Estimated by a model fitted to DFT

{"compound": "BN", "space_group": "F-43m", "system": "Al on B's site next to Zn on B's site", "method": "ML-HSE06 hybrid DFT", "E_bind (positive = bound) for Al_B⁰ + Zn_B⁰ ⇌ (Al_B-Zn_B)⁰ [eV]": 0.03}
{"compound": "monoclinic HfO2", "space_group": "P21/c", "system": "Si on Hf's site next to interstitial C", "method": "estimated HSE06 hybrid DFT", "E_bind (positive = bound) for Si_Hf⁰ + Cᵢ⁺¹ ⇌ (Si_Hf-Cᵢ)⁺¹ [eV]": 2.36}
{"compound": "4H-SiC", "system": "fluorine-chromium pair (F_C–Crᵢ)", "method": "surrogate HSE06 hybrid DFT", "E_bind (positive = bound) for F_C⁺¹ + Crᵢ⁺¹ ⇌ (F_C-Crᵢ)⁺² [eV]": 0.87}
{"compound": "ceria (CeO₂)", "space_group": "Fm3̄m, No. 225", "system": "beryllium-molybdenum pair (Be_Ce–Mo_Ce)", "method": "surrogate HSE06 hybrid DFT", "E_bind (positive = bound) for neutral pair from neutral constituents [eV]": 3.78}
{"compound": "corundum (Al₂O₃)", "system": "carbon-sodium pair (C_O–Na_Al)", "method": "ML-predicted HSE06 hybrid DFT", "E_bind (positive = bound) for C_O⁺⁴ + Na_Al⁻² ⇌ (C_O-Na_Al)⁺² [eV]": 4.62}
{"compound": "diamond (C)", "system": "chlorine-oxygen pair (Cl_C–O_C)", "method": "estimated HSE06 hybrid DFT", "E_bind (positive = bound) for Cl_C⁺² + O_C⁺¹ ⇌ (Cl_C-O_C)⁺³ [eV]": 2.96}
{"compound": "monoclinic ZrO₂", "space_group": "P2₁/c, No. 14", "system": "barium-gallium pair (Ba_Zr–Ga_Zr)", "method": "surrogate HSE06 hybrid DFT", "E_bind (positive = bound) for neutral pair from neutral constituents [eV]": 1.72}
{"compound": "cubic Sc2O3", "space_group": "Ia-3", "system": "Ba on Sc's site next to Zr on Sc's site", "method": "ML-HSE06 hybrid DFT", "E_bind (positive = bound) for neutral pair from neutral constituents [eV]": 4.48}
{"compound": "rhombohedral LaAlO3", "space_group": "R-3c", "system": "Sn on La's site next to interstitial F", "method": "estimated HSE06 hybrid DFT", "E_bind (positive = bound) for Sn_La⁺¹ + Fᵢ⁻¹ ⇌ (Sn_La-Fᵢ)⁰ [eV]": 0.55}
{"compound": "bixbyite In2O3", "space_group": "Ia-3", "system": "Zn on In's site next to interstitial K", "method": "ML-HSE06 hybrid DFT", "E_bind (positive = bound) for Fermi energy at mid-gap [eV]": 0.78}
{"compound": "GaN", "system": "oxygen-phosphorus pair (O_N–P_Ga)", "method": "ML-estimated HSE06 hybrid DFT", "E_bind (positive = bound) for O_N⁺¹ + P_Ga⁺² ⇌ (O_N-P_Ga)⁺³ [eV]": -1.45}
{"compound": "InP", "system": "boron-tantalum pair (B_In–Ta_In)", "method": "ML-predicted HSE06 hybrid DFT", "E_bind (positive = bound) for Fermi energy at mid-gap [eV]": 0.01}
{"compound": "InGaZnO4", "space_group": "P2/m", "system": "Ag on Zn's site next to interstitial Na, an ordered alloy", "method": "surrogate HSE06 hybrid DFT", "E_bind (positive = bound) for Ag_Zn⁰ + Naᵢ⁺¹ ⇌ (Ag_Zn-Naᵢ)⁺¹ [eV]": 0.21}
{"compound": "beta-Ga₂O₃", "system": "indium-iron pair (In_Ga–Feᵢ)", "method": "surrogate HSE06 hybrid DFT", "E_bind (positive = bound) for In_Ga⁰ + Feᵢ⁺² ⇌ (In_Ga-Feᵢ)⁺² [eV]": -0.03}
{"compound": "α-quartz SiO₂", "space_group": "P3₂21, No. 154", "system": "copper-hydrogen pair (Cuᵢ–Hᵢ)", "method": "estimated HSE06 hybrid DFT", "E_bind (positive = bound) for neutral pair from neutral constituents [eV]": 4.11}
{"compound": "HfZrO₄", "space_group": "Pc, No. 7", "system": "arsenic-beryllium pair (As_Hf–Be_Hf), ordered alloy structure", "method": "ML-HSE06 hybrid DFT", "E_bind (positive = bound) for As_Hf⁺¹ + Be_Hf⁻² ⇌ (As_Hf-Be_Hf)⁻¹ [eV]": 0.79}
{"compound": "wurtzite AlN", "space_group": "P63mc", "system": "Fe on Al's site next to interstitial C", "method": "ML-HSE06 hybrid DFT", "E_bind (positive = bound) for Fe_Al⁻¹ + Cᵢ⁻¹ ⇌ (Fe_Al-Cᵢ)⁻² [eV]": 0.7}
{"compound": "Si", "system": "cadmium-tin pair (Cd_Si–Sn_Si)", "method": "ML-HSE06 hybrid DFT", "E_bind (positive = bound) for Cd_Si⁺¹ + Sn_Si⁰ ⇌ (Cd_Si-Sn_Si)⁺¹ [eV]": 0.33}
{"compound": "tetragonal rutile SnO₂", "system": "aluminum-magnesium pair (Al_Sn–Mg_Sn)", "method": "ML-estimated HSE06 hybrid DFT", "E_bind (positive = bound) for neutral pair from neutral constituents [eV]": 1.01}
{"compound": "anatase (TiO₂)", "system": "carbon-germanium pair (C_O–Ge_Ti)", "method": "ML-HSE06 hybrid DFT", "E_bind (positive = bound) for neutral pair from neutral constituents [eV]": 0.63}
{"compound": "AlAs", "system": "indium-carbon pair (In_Al–Cᵢ)", "method": "ML-HSE06 hybrid DFT", "E_bind (positive = bound) for Fermi energy at the conduction band edge [eV]": 0.13}
{"compound": "cubic BAs", "space_group": "F4̄3m, No. 216", "system": "nitrogen-vacancy pair (N_As–Vac_B)", "method": "ML-predicted HSE06 hybrid DFT", "E_bind (positive = bound) for neutral pair from neutral constituents [eV]": 0.79}
{"compound": "ZnO", "system": "vacancy-fluorine pair (Vac_Zn–Fᵢ)", "method": "surrogate HSE06 hybrid DFT", "E_bind (positive = bound) for Vac_Zn⁺¹ + Fᵢ⁰ ⇌ (Vac_Zn-Fᵢ)⁺¹ [eV]": 2.07}
{"compound": "CaF₂", "space_group": "Fm3̄m, No. 225", "system": "magnesium-potassium pair (Mg_Ca–Kᵢ)", "method": "estimated HSE06 hybrid DFT", "E_bind (positive = bound) for Mg_Ca⁰ + Kᵢ⁻¹ ⇌ (Mg_Ca-Kᵢ)⁻¹ [eV]": 0.86}
{"compound": "zinc-blende SiGe", "system": "boron-beryllium pair (B_Si–Be_Si), ordered alloy structure", "method": "ML-HSE06 hybrid DFT", "E_bind (positive = bound) for Fermi energy at the valence band edge [eV]": -0.69}
{"compound": "hexagonal La₂O₃", "space_group": "P3̄m1, No. 164", "system": "carbon-nitrogen pair (C_O–N_O)", "method": "ML-estimated HSE06 hybrid DFT", "E_bind (positive = bound) for C_O⁻² + N_O⁻¹ ⇌ (C_O-N_O)⁻³ [eV]": -0.25}
{"compound": "2H-WSe₂", "system": "lithium-phosphorus pair (Li_W–P_W)", "method": "surrogate HSE06 hybrid DFT", "E_bind (positive = bound) for Li_W⁻² + P_W⁻¹ ⇌ (Li_W-P_W)⁻³ [eV]": 0.16}
{"compound": "Cu₂O", "space_group": "Pn3̄m, No. 224", "system": "gallium-hafnium pair (Ga_O–Hf_Cu)", "method": "ML-predicted HSE06 hybrid DFT", "E_bind (positive = bound) for Fermi energy at the valence band edge [eV]": -0.22}